Values estimated by a neural network for known or invented materials (not calculations).

1. BaSrCd2F8 [I-4]: ML-DFT (r2SCAN) size of hydrostatic d 0.0 pC/N
2. C13H15Br3O2 [P21/m]: ML-r2SCAN + SOC valence spin splitting 0.0 meV
3. Be (0001) in contact with Ta-terminated tungsten carbide-type TaN (0001): ML-r2SCAN+rVV10 (remark: this method failed a lab check) work of adhesion (at most twice the metal's surface energy) 4.0 J/m²
4. Hf14H24Cu2O18 [P-1]: ML-r2SCAN+rVV10 shifted to the HSE06 gap Abbe number 31